Estimates only: a machine-learned model predicted what each named method would give, and no value below is a calculation or measurement. Some random noise has been added.

The short answer is that the ML-DFT (r2SCAN) interfacial work of separation for Y(0001) on anti-CdI2-type Ta2C(01-11) with a sheet density of 5.7e14 aluminum atoms per cm² where the two meet (remark: not checked against measurements) is 2.9 J/m2.
Applied to Na(Si)-Sb(Si) in zinc-blende SiGe (F4̄3m, chemically ordered alloy), ML-hybrid DFT (HSE06) gives the association energy (> 0 is attractive) for neutral pair from neutral constituents as 1.6 eV.
The ML-DFT (r2SCAN) prediction for the bulk-to-interface segregation energy of the W/Ge(110) heterointerface hosting one boron atom in place of a host Ge atom (remark: an idealized interface) is -0.4 eV.
For S on Si's site next to interstitial B in zinc-blende SiGe (F-43m, an ordered alloy), the complex binding energy for neutral defects (energy released on pairing) at the ML-hybrid DFT (HSE06) level of theory is 2.52 eV.
Property: separation energy per unit area (after relaxation, impurity kept on the side that minimizes the energy); system: Al(001) on Al2O3(0001) (corundum type) with a sheet density of 7.2e14 phosphorus atoms per cm² trapped beneath the film (remark: this method failed a lab check: a work of adhesion's change between two substrates); ML-r²SCAN+rVV10 value: 1.1 J/m2.
Property: binding energy E_b (neutral defects, energy released on pairing); system: a defect pair of an interstitial vanadium atom and an interstitial platinum atom in zinc-blende GaSb (No. 216); ML-hybrid DFT (HSE06) value: about 0.7 eV.
